At the ML-r2SCAN meta-GGA level, amorphous Co37B46Ca9Ta8 (remark: a learned potential made the glass; the modulus is about 15% above a fully relaxed glass's) shows an E-modulus of 174 GPa.
According to ML-r2SCAN+rVV10, non-crystalline Ta–B–O (22.8 at.% Ta, 8 at.% B and 69.1 at.% O) (remark: a learned potential made the glass) has an E-modulus of 81 GPa.
At the ML-r2SCAN+rVV10 level, non-crystalline La–Al–Mg–O (24.1 at.% La, 12.7 at.% Al, 4.1 at.% Mg and 59.2 at.% O) (remark: a learned potential made the glass) shows an E-modulus of 89 GPa.
At the ML-r2SCAN+rVV10 level, non-crystalline Ge–Hf–O (24.3 at.% Ge, 9 at.% Hf and 66.7 at.% O) (remark: a learned potential made the glass) shows an E-modulus of 67 GPa.
According to ML-r2SCAN+rVV10, non-crystalline SiNOH (atomic ratio Si:N:O:H = 59:18:8:15, 2.242 g/cc) (remark: a learned potential made the glass) has an E-modulus of 101 GPa.
At the ML-r2SCAN+rVV10 level, non-crystalline Si–W–Ba–O (19.4 at.% Si, 9.1 at.% W, 2.8 at.% Ba and 68.8 at.% O) (remark: a learned potential made the glass) shows an E-modulus of 44.5 GPa.
At the ML-r2SCAN+rVV10 level, non-crystalline Nb–Al–O (23.8 at.% Nb, 6.7 at.% Al and 69.5 at.% O) (remark: a learned potential made the glass) shows an E-modulus of 73 GPa.
At the ML-r2SCAN+rVV10 level, amorphous Sn60Ga29Sb11 oxide (remark: a learned potential made the glass) shows an E-modulus of 128 GPa.
At the ML-r2SCAN meta-GGA level, a-CoBC (atomic ratio Co:B:C = 64:32:4) (remark: a learned potential made the glass; the modulus is about 15% above a fully relaxed glass's) shows an E-modulus of 213 GPa.
At the ML-r2SCAN+rVV10 level, a-ZrInSb (atomic ratio Zr:In:Sb = 66:10:24) (remark: a learned potential made the glass) shows an E-modulus of 92 GPa.
At the ML-r2SCAN+rVV10 level, non-crystalline P–Si–Mg–O (13.2 at.% P, 12.8 at.% Si, 7.8 at.% Mg and 66.3 at.% O) (remark: a learned potential made the glass) shows an E-modulus of 61 GPa.
At the ML-r2SCAN+rVV10 level, amorphous Si98K2 oxide (remark: a learned potential made the glass) shows an E-modulus of 65 GPa.
At the ML-r2SCAN+rVV10 level, amorphous B66Mo23Lu11 oxide (remark: a learned potential made the glass) shows an E-modulus of 44.5 GPa.
At the ML-r2SCAN+rVV10 level, non-crystalline Ba–Al–Sr–O (24.5 at.% Ba, 11.8 at.% Al, 10.8 at.% Sr and 52.9 at.% O) (remark: a learned potential made the glass) shows an E-modulus of 50.0 GPa.
At the ML-r2SCAN+rVV10 level, non-crystalline GeAsSbTe (atomic ratio Ge:As:Sb:Te = 39:25:16:20) (remark: a learned potential made the glass) shows an E-modulus of 38.0 GPa.
At the ML-r2SCAN meta-GGA level, amorphous Ti80B20 (remark: a learned potential made the glass; the modulus is about 15% above a fully relaxed glass's) shows an E-modulus of 122 GPa.
According to ML-r2SCAN+rVV10, non-crystalline In–Ga–Sn–O (27.7 at.% In, 9.9 at.% Ga, 2 at.% Sn and 60.4 at.% O) (remark: a learned potential made the glass) has an E-modulus of 111 GPa.
At the ML-r2SCAN+rVV10 level, non-crystalline Sr–O–N (57.6 at.% Sr, 11.9 at.% O and 30.5 at.% N) (remark: a learned potential made the glass) shows an E-modulus of 35.3 GPa.
At the ML-r2SCAN+rVV10 level, non-crystalline GaTeS (atomic ratio Ga:Te:S = 5:76:19) (remark: a learned potential made the glass) shows an E-modulus of 19.6 GPa.
According to ML-r2SCAN meta-GGA, amorphous Fe39P25Zr36 (remark: a learned potential made the glass; the modulus is about 15% above a fully relaxed glass's) has an E-modulus of 130 GPa.
According to ML-r2SCAN+rVV10, amorphous Zr76Al12B12 oxynitride with 14% N (remark: a learned potential made the glass) has an E-modulus of 137 GPa.
At the ML-r2SCAN+rVV10 level, non-crystalline Ta–Al–Ge–O (19 at.% Ta, 6.2 at.% Al, 5.9 at.% Ge and 68.8 at.% O) (remark: a learned potential made the glass) shows an E-modulus of 88 GPa.
According to ML-r2SCAN+rVV10, amorphous In22Te78 (remark: a learned potential made the glass) has an E-modulus of 22.1 GPa.
At the ML-r2SCAN+rVV10 level, amorphous Ge64W19Si17 oxide (remark: a learned potential made the glass) shows an E-modulus of 42.1 GPa.
At the ML-r2SCAN+rVV10 level, amorphous Al45Zr27Hf21W7 oxide (remark: a learned potential made the glass) shows an E-modulus of 134 GPa.
At the ML-r2SCAN+rVV10 level, non-crystalline InNbP (atomic ratio In:Nb:P = 31:18:51) (remark: a learned potential made the glass) shows an E-modulus of 70 GPa.
According to ML-r2SCAN+rVV10, non-crystalline GeTeS (atomic ratio Ge:Te:S = 10:72:18) (remark: a learned potential made the glass) has an E-modulus of 18.8 GPa.
According to ML-r2SCAN+rVV10, amorphous Si73Nb27 oxynitride with 50% N (remark: a learned potential made the glass) has an E-modulus of 139 GPa.
According to ML-r2SCAN+rVV10, amorphous Ti51Zr24Ge13Al12 oxide (remark: a learned potential made the glass) has an E-modulus of 121 GPa.
According to ML-r2SCAN+rVV10, non-crystalline SbTeSeS (atomic ratio Sb:Te:Se:S = 14:33:11:42) (remark: a learned potential made the glass) has an E-modulus of 17.8 GPa.
At the ML-r2SCAN+rVV10 level, amorphous Si29Te68Se3 (remark: a learned potential made the glass) shows an E-modulus of 16.0 GPa.
According to ML-r2SCAN+rVV10, non-crystalline Ti–La–Ta–O (15.1 at.% Ti, 12.3 at.% La, 6.8 at.% Ta and 65.8 at.% O) (remark: a learned potential made the glass) has an E-modulus of 97 GPa.